A fitted model's guesses for real and hypothetical materials:

Calculations on a (110)-oriented surface of Th3Sb4 in I-43d (from the bulk band edges) with ML-r²SCAN yield a VBM depth below vacuum of 4.56 eV.
With an ML model of the study of a defect (r2SCAN+rVV10, against HSE06's band edges), we obtain for a hydrogen interstitial defect in TaAu2AgSe4 in P-42m (remark: further charges may be stable) a mid-gap defect formation energy in the most favourable chemical-potential limit of 1.76 eV.
Calculations on the InxGa1−xP (x = 0.5)/In0.1875Al0.3125Ga0.5As interface on a (001) GaAs0.25P0.75 substrate with ML-HSE06 + spin-orbit coupling (remark: this method failed a lab check) yield a conduction band offset ΔE_c (positive if lower in In0.5Ga0.5P) of -0.05 eV.
Calculations on F and Se on each other's sites in HfErSeF5 in Pm (charge: 0) with ML-r²SCAN yield a swap energy ΔE_swap for two nearby atoms of 2.02 eV.
Calculations on monolayer SnS2 in contact with Sb (0001) with ML-r2SCAN+rVV10 with HSE06 band edges (remark: this method failed a lab check) yield a barrier height Φ_Bn of 0.21 eV.
Calculations on melt-quenched amorphous germanium-tellurium-selenium-sulfur (31 at.% Ge, 6 at.% Te, 51 at.% Se and 12 at.% S) with ML-r2SCAN+rVV10 (remark: a learned potential made the glass) yield a Young's modulus E of 15.9 GPa.
With ML-r²SCAN, we obtain for LuGaB2O6 in R-3 a hole mass of 2.35 m0.
With ML-r²SCAN, we obtain for melt-quenched amorphous B-Si-O (cation ratio B:Si = 58:42) (remark: a learned potential made the glass) a total dielectric constant (electronic + ionic) of 3.64.